At the ML-hybrid DFT (HSE06) level, Rb2Na3InAg4Cl14 [#139] shows an estimated energy gap of 0.00 eV.